Estimated by a model fitted to DFT

| Crystal | Symmetry | Case | Theory | Binding energy for Al_Hf(0) + Mn_Hf(+1) → Al_Hf–Mn_Hf(+1) [eV] |
|---|---|---|---|---|
| monoclinic HfO2 | P21/c | nearest-neighbour configuration of substitutional Al on the Hf site and Mn substituting for Hf | surrogate HSE06 | 0.69 |